# Neural-network predictions for real and hypothetical materials (not calculations)

Within ML-r2SCAN+rVV10, Cs₃PaS₈ [I4̄2m, #121] is found to have a widest phonon gap of 155 cm-1.
Al₂Ru₂₁B₆ [Fm3̄m, #225] was studied in ML-DFT-r2SCAN, where its widest phonon gap equals 134 cm-1.
Within ML-r2SCAN+U+rVV10, CeVF₆ [P1̄, #2] is found to have a widest phonon gap of 28 cm-1.
Within ML-r2SCAN+U, MnNiF5 [C2/c] is found to have a widest phonon gap of 10 cm-1.
Within ML-r2SCAN+U, Cr₂GeO₅ [P2₁/c, #14] is found to have a widest phonon gap of 23 cm-1.
Within ML-DFT-r2SCAN, Mg2Zn6Te3Se4S [P-1] is found to have a widest phonon gap of 33 cm-1.
ZnGa₄P₄O [R3m, #160] was studied in ML-DFT-r2SCAN, where its widest phonon gap equals 63 cm-1.
Within ML-DFT-r2SCAN, 312 MAX phase Hf₃SnC₂ is found to have a widest phonon gap of 258 cm-1.
Within ML-DFT-r2SCAN, MgCdSi₂P₄ [I4̄, #82] is found to have a widest phonon gap of 27 cm-1.
Within ML-DFT-r2SCAN, Y₂Nb₂Ga₂CoCu [Pnma, #62] is found to have a widest phonon gap of 3 cm-1.
Within ML-DFT-r2SCAN, Ti5CuY3 [P63/mcm] is found to have a widest phonon gap of 3 cm-1.
Within ML-r2SCAN+U, Ca2FePtO6 [R3] is found to have a widest phonon gap of 70 cm-1.
Sr₂HfSnO₆ [Fm3̄m, #225] was studied in ML-DFT-r2SCAN, where its widest phonon gap equals 153 cm-1.
Within ML-r2SCAN+rVV10, K₂MnSe₂ [Immm, #71] is found to have a widest phonon gap of 12 cm-1.
FrGaSe₂ [R3̄m, #166] was studied in ML-r2SCAN+rVV10, where its widest phonon gap equals 26 cm-1.
Hf₂Mg₁₁ScN₁₁ [C2/m, #12] was studied in ML-DFT-r2SCAN, where its widest phonon gap equals 0 cm-1.
KAl2SbO6 [I4/mmm] was studied in ML-DFT-r2SCAN, where its widest phonon gap equals 26 cm-1.
Ga₂S₃ [P6₃22, #182] was studied in ML-DFT-r2SCAN, where its widest phonon gap equals 33 cm-1.
Within ML-DFT-r2SCAN, Ba₃GeSn₂O₉ [P3̄m1, #164] is found to have a widest phonon gap of 48 cm-1.
Within ML-DFT-r2SCAN, Zn₂WO₄ [Pbca, #61] is found to have a widest phonon gap of 62 cm-1.
ordered HfGe₀.₇₅Si₀.₂₅ [P2₁/m, #11] was studied in ML-DFT-r2SCAN, where its widest phonon gap equals 58 cm-1.
Within ML-DFT-r2SCAN, Sr₂MgO₂(SO₄) [Pca2₁, #29] is found to have a widest phonon gap of 281 cm-1.
Ba₃ScZn₃BiO₉ [P2₁, #4] was studied in ML-DFT-r2SCAN, where its widest phonon gap equals 16 cm-1.
Within ML-r2SCAN+rVV10, CuHg₂InTe₄ [I4̄2m, #121] is found to have a widest phonon gap of 9 cm-1.